Estimates, from a fitted model

# ML-estimated Debye temperature [kelvins]
FeAl₂S₄, 366
Au₀.₄Pt₀.₆Te₂, 188
Rh₃Sn₂La, 321
Au₂PbNi₂In₄Ce₅, 195
Pb₁₂BaF₄, 127
Ni₂Te₁₅Pt₁₅, 196
Ni17Se15 (Pm-3m), 296
V₀.₀₈Nb₀.₉₂, 267